Output of a DFT surrogate for real and hypothetical materials:

Task: estimate the ML-r2SCAN+rVV10 result for orthorhombic Al9GeP3Rb5Sb12 (Pnma, orthorhombic).
Answer: shear modulus G 19 GPa

Q: What does ML-DD-RSH-CAM give for a vacant phosphorus site in tetragonal BeCdP4Si2 (I-4, tetragonal) (remark: further charges may be stable)?
A: The acceptor ionization energy (0/-) is 1.2 eV.

Task: estimate the ML-hybrid DFT (HSE06) result for rhombohedral Ca4Se5Zn (R3m, rhombohedral).
Answer: high-frequency dielectric constant 4.1

Task: estimate the ML-DFT (r2SCAN) result for hexagonal GaInO3 (P-62m, hexagonal) (temperature: 300 K).
Answer: lattice thermal conductivity κl in the absence of isotopic disorder 18 W/m-K

Task: estimate the ML-r2SCAN+rVV10 result for a (100)-oriented surface of orthorhombic Ca2PSbZn (Cmc21, orthorhombic) (from the bulk band edges).
Answer: IP 3.6 eV

Task: estimate the ML-r2SCAN+rVV10 result for amorphous C49Fe38H13 (2.452 g/cm3) (remark: a learned potential made the glass).
Answer: Young's modulus 256 GPa

Q: What does ML-r2SCAN+rVV10 give for rhombohedral Ge10Li2OSe4Te6 (R32, rhombohedral)?
A: The shear modulus G is 24 GPa.

Q: What does ML-r2SCAN+rVV10 give for Ta2Se/1L GaSe?
A: The unrelaxed W_sep is 0.3 J m-2.

Task: estimate the ML-DFT (r2SCAN) result for Sr6GaN5 (P63/mcm).
Answer: orientation-averaged linear expansion coefficient α(300 K) 12 10⁻⁶/K

Q: What does ML-r2SCAN+U and HSE06 give for orthorhombic CoF3OV (Pbam, orthorhombic)?
A: The static dielectric constant is 7.

Task: estimate the ML-r2SCAN with hybrid band edges result for the amorphous MgO–Si3Ge interface (remark: a learned potential made the glass; this method failed a lab check).
Answer: CBO (MgO minus Si3Ge) 1.6 eV

Task: estimate the ML-DFT (r2SCAN) result for monoclinic Ba6PSc3 (P21/c, monoclinic).
Answer: ωp 0.9 eV

Task: estimate the ML-DFT (r2SCAN) result for LiYGaPN4 (I-4).
Answer: static dielectric constant 15

Task: estimate the ML-DFT (r2SCAN) result for a (101)-oriented surface of monoclinic P6PdPt2 (P21/c, monoclinic) (from the bulk band edges).
Answer: IP 5.3 eV

Task: estimate the ML-r2SCAN+rVV10 with HSE06 band edges result for the Tl(0001)–valentinite-structured Sb2O3(100) interface.
Answer: Schottky barrier to the conduction band 0.9 eV

Q: What does ML-r2SCAN+rVV10 give for monolayer MoSSe (Se side down) on Sc(10-10)?
A: The unrelaxed W_sep is 2.6 J m-2.

Task: estimate the ML-hybrid DFT (HSE06) result for Ba2NbO3N (Cmcm).
Answer: predicted energy band gap 1.6 eV

Q: What does ML-r2SCAN+rVV10 give for orthorhombic Bi6C3La20N (Pmn21, orthorhombic)?
A: The predicted energy band gap is 0.0 eV.

Task: estimate the ML-r2SCAN+rVV10 result for I4/mmm TiH2(101) on P42/mnm SnO2(110), fit 2 (remark: this method failed a lab check).
Answer: interface separation energy 1.9 J m-2

Task: estimate the ML-DFT (r2SCAN) result for an Al3Zr gate electrode on amorphous SiO2 (remark: a learned potential made the glass; this method failed a lab check).
Answer: eWF 4.0 eV

Q: What does ML-r2SCAN+rVV10 give for the ScPt(110) (Pm-3m)/Al2O3(01-12) (R-3c) interface (remark: this method failed a lab check)?
A: The interface separation energy is 1.7 J m-2.

Q: What does ML-r2SCAN+rVV10 with HSE06 band edges give for the Rh(001)–wolframite-structured InTaO4(010) interface?
A: The Schottky barrier to the conduction band is 2.0 eV.

Task: estimate the ML-r2SCAN+rVV10 result for the Ni(111)–olivine-structured BeAl2O4(100) interface (remark: this method failed a lab check).
Answer: work of interfacial separation per unit area 1.8 J m-2

Q: What does ML-r2SCAN+rVV10 with HSE06 band edges give for ZrSiS/1L PdS2 (remark: this method failed a lab check)?
A: The Schottky barrier to the conduction band is 0.8 eV.